Surrogate-model predictions

Pb(111) on K(110)
functional: surrogate r²SCAN+rVV10
ideal work of separation: 0.65 J m⁻²

Sr₃P₂O₈(01-12) on c-BN(110)
functional: surrogate r²SCAN+rVV10
ideal work of separation: 1.09 J m⁻²

La(001) coating on scheelite-structured PbWO₄(001)
functional: surrogate r²SCAN+rVV10
remark: this method failed a lab check: a work of adhesion's change between two substrates
ideal work of separation: 1.63 J m⁻²

CaCN₂(01-12) on K₂Pt(110)
functional: surrogate r²SCAN+rVV10
ideal work of separation: 0.65 J m⁻²

YGe(010) on InTe(110)
functional: surrogate r²SCAN+rVV10
ideal work of separation: 1.47 J m⁻²

Fe₃Al₂Si₄(001) on SrSn₂As₂(0001)
functional: surrogate r²SCAN+rVV10
ideal work of separation: 1.31 J m⁻²

P-31m Ta2N(10-10) on C2/c Ta2O5(100)
functional: surrogate r²SCAN+rVV10
remark: this method failed a lab check: work of separation
ideal work of separation: 2.6 J m⁻²

Fm-3m ZrN(100) on Pn-3m SiC2N4(100)
functional: surrogate r²SCAN+rVV10
remark: this method failed a lab check: work of separation
ideal work of separation: 1.61 J m⁻²

Pm-3m TbHg(100) on Pmc21 AlInN2(010) [wurtzite (10-10)]
functional: surrogate r²SCAN+rVV10
remark: this method failed a lab check: work of separation
ideal work of separation: 2.77 J m⁻²

Pm-3m YbIn(110) on Pm-3m PdCu3(100)
functional: surrogate r²SCAN+rVV10
ideal work of separation: 3.06 J m⁻²

PtAl(111) on WSi₂(110)
functional: surrogate r²SCAN+rVV10
ideal work of separation: 3.44 J m⁻²

Y₅Ge₃(0001) on KInTe₂(100)
functional: surrogate r²SCAN+rVV10
remark: this method failed a lab check: work of separation
ideal work of separation: 1.43 J m⁻²

TaTe₂(20-1) on RbCaF₃(110)
functional: surrogate r²SCAN+rVV10
remark: this method failed a lab check: work of separation
ideal work of separation: 0.27 J m⁻²

Ti(10-10) on Zr₅Al₃C(10-10)
functional: surrogate r²SCAN+rVV10
ideal work of separation: 3.81 J m⁻²

Fm-3m VN(100) on R-3 Mo3Te4(01-12)
functional: surrogate r²SCAN+rVV10
ideal work of separation: 0.59 J m⁻²

Ru(0001) coating on andalusite-structured Al₂SiO₅(101)
functional: surrogate r²SCAN+rVV10
remark: this method failed a lab check: a work of adhesion's change between two substrates
ideal work of separation: 1.08 J m⁻²